Estimated by a model fitted to DFT

ML-r2SCAN+rVV10 run on TiB2(10-12) with a Ni3Sn4(001) overlayer finished: W_sep = 3.2 J/m²
ML-r2SCAN+rVV10 run on ZnO(10-10) with a Zr3Si(110) overlayer (remark: this method failed a lab check: work of separation) finished: W_sep = 3.38 J/m²
ML-r2SCAN+rVV10 run on P63/mmc CrSb(10-10) on P21/c Ba3As14(010) (remark: this method failed a lab check: work of separation) finished: W_sep = 0.68 J/m²
ML-r2SCAN+rVV10 run on Im-3m Fe(110) on C2/m SrBi2O4(100) (remark: this method failed a lab check: work of separation) finished: W_sep = 0.85 J/m²
ML-r2SCAN+rVV10 run on HfMo2(111) with a Zr3Al3C5(0001) overlayer finished: W_sep = 3.45 J/m²
ML-r2SCAN+rVV10 run on Hf2S(10-10) with a Ta4AlC3(0001) overlayer finished: W_sep = 3.32 J/m²
ML-r2SCAN+rVV10 run on Sn(100) with a B13C2(0001) overlayer finished: W_sep = 1.84 J/m²
ML-r2SCAN+rVV10 run on Pm-3m Fe4N(100) on Pm-3m TbHg(111) finished: W_sep = 3.26 J/m²
ML-r2SCAN+rVV10 run on CaPtO3(011) with a MoP(10-10) overlayer (remark: this method failed a lab check: work of separation) finished: W_sep = 2.37 J/m²
ML-r2SCAN+rVV10 run on ZnSe(100) with a Na(110) overlayer (remark: this method failed a lab check: work of separation) finished: W_sep = 0.79 J/m²
ML-r2SCAN+rVV10 run on PaIr3(100) with a Mo2B(001) overlayer finished: W_sep = 6.3 J/m²
ML-r2SCAN+rVV10 run on Sm2O2S(0001) with an InF3(01-12) overlayer finished: W_sep = 1.47 J/m²
ML-r2SCAN+rVV10 run on Cu3NbSe4(110) with a NiMnSb(110) overlayer (remark: this method failed a lab check: work of separation) finished: W_sep = 1.29 J/m²
ML-r2SCAN+rVV10 run on HfTe2(0001) with a Ta(110) overlayer finished: W_sep = 1.55 J/m²
ML-r2SCAN+rVV10 run on AlAs(111)B with a Ca(111) overlayer (remark: this method failed a lab check: work of separation) finished: W_sep = 1.98 J/m²
ML-r2SCAN+rVV10 run on TaO2(101) with a FeNi(001) overlayer finished: W_sep = 3.3 J/m²
ML-r2SCAN+rVV10 run on hexagonal MoS2(0001) with an Y4C5(010) overlayer (remark: this method failed a lab check: work of separation) finished: W_sep = 1.12 J/m²
ML-r2SCAN+rVV10 run on TiS2(0001) with a Pd13Te3(111) overlayer (remark: this method failed a lab check: work of separation) finished: W_sep = 1.46 J/m²
ML-r2SCAN+rVV10 run on Ce(111) bonded to NbB(111) (CrB structure) (remark: this method has passed no lab check, and failed one on pairs that react) finished: W_sep = 3.44 J/m²
ML-r2SCAN+rVV10 run on Ba2ZrO4(001) with a SiGe(110) overlayer finished: W_sep = 0.63 J/m²
ML-r2SCAN+rVV10 run on GdTaO4(11-1) with a TiSi2(001) (Cmcm) overlayer (remark: this method failed a lab check: work of separation) finished: W_sep = 1.02 J/m²
ML-r2SCAN+rVV10 run on RbAlF4(100) with a Ru(0001) overlayer (remark: this method failed a lab check: work of separation) finished: W_sep = 0.46 J/m²
ML-r2SCAN+rVV10 run on NaLuS2(0001) with a CsN3(100) overlayer finished: W_sep = 0.6 J/m²
ML-r2SCAN+rVV10 run on HfMo2(110) with a Cu2SnTe3(010) overlayer finished: W_sep = 2.85 J/m²
ML-r2SCAN+rVV10 run on Fd-3m MgCu2(110) on Pbam Ti9Se2(100) finished: W_sep = 3.3 J/m²
ML-r2SCAN+rVV10 run on OsP2(001) with a RbHoO2(0001) overlayer finished: W_sep = 0.48 J/m²
ML-r2SCAN+rVV10 run on Ca3WO6(010) with a KAuO2(001) overlayer finished: W_sep = 0.33 J/m²
ML-r2SCAN+rVV10 run on RbHoS2(0001) with a Pd3S(111) overlayer (remark: this method failed a lab check: work of separation) finished: W_sep = 0.47 J/m²
ML-r2SCAN+rVV10 run on NaInSe2(01-12) with an Au(100) overlayer (remark: this method failed a lab check: work of separation) finished: W_sep = 0.92 J/m²
ML-r2SCAN+rVV10 run on BaS3(100) with a LaNbO4(22-1) overlayer finished: W_sep = 0.77 J/m²
ML-r2SCAN+rVV10 run on Au(111) bonded to ZrSi2(001) (C49 structure) (remark: this method has passed no lab check, and failed one on pairs that react) finished: W_sep = 2.52 J/m²
ML-r2SCAN+rVV10 run on Fm-3m Ir(100) on F-43m SiC(100) (remark: this method failed a lab check: work of separation) finished: W_sep = 6.4 J/m²